Estimates, from a fitted model

Answer: the room-temperature ML-estimated electron effective mass of Ba2Bi2S3O2 is 0.419 m₀. The ML-estimated electron effective mass shown by Cd2.8In0.2As2 is 0.0378 m₀. Similarly, the ML-estimated electron effective mass of Tl1.92Ag0.08Te3 is 0.199 m₀.